Estimates, from a fitted model

For each compound: ML-estimated E_g [eV]; ML-estimated rigidity [GPa]
As0.05BaO11Ta2V1.95 = 2.40 40.9
Sc₀.₈Y₀.₂AsS₄ = 2.17 14.1
B₂Se₂.₈₅Te₀.₁₅ [P2₁/c, No. 14] = 2.08 12.3
Cs₁.₂₅Rb₀.₇₅O = 1.87 6.9
FeLiOSe = 1.03 21.8
LiZn₀.₉₆Sr₀.₀₄N = 1.96 90
Cs₁.₂Rb₀.₈TiI₆ = 1.05 5.1
Ga0.3In0.7Se = 1.32 16.8
Ag2Hg0.9Cd0.1I4 [I-4] = 2.41 5.4
CdSn₀.₇₄Ge₀.₂₆P₂ = 1.30 32.4
BiSrTe₃ = 0.32 18.1
AgLaSrTe₃ = 1.65 19.0
NaGeAsS5 = 2.48 11.6
CdMgP₄Si₂ = 2.23 38.5
InSe₄SiTl = 2.10 12.8
Cd₄K₁₀S₁₇Ti₄ = 2.45 11.2
Er₀.₄₇Dy₀.₅₃VO₄ = 3.60 52
Ga1.8Cu0.06S2.94 = 2.72 24.7
I₆S₃Sb₃Tm = 1.77 9.6
CuFeIn₂Se₂ [I4̄m2, No. 119] = 0.44 23.6
CsPbI2.5Br0.5 [Pnma] = 1.95 6.9
BaCuSO = 1.51 26.6
PdSe₆ = 1.24 11.3
I₃K = 1.71 3.86
CsI0.4O3V0.6 = 3.11 12.6
In₂Mg₃O₁₂Ti₃ = 3.83 74
Cs3Sm2Tl2GaSe7 = 2.05 12.7
FeH2C3S = 2.49 14.5
KTlGeHgSe4 = 1.87 10.9
CsAs4.8Ag2TeS1.2 = 1.25 12.5
Rb2SnP2 = 1.64 9.8
CeNaSe₃ = 1.58 15.8